Predictions of a model fitted to DFT for real and hypothetical materials (not first-principles results):

ML-r²SCAN predicts that Rb2AlTiO3As in R3 has a r2SCAN high-frequency relative permittivity of 3.74. ML-HSE predicts that Ca2MgF6 in P1 has an ε_∞ of 2.03.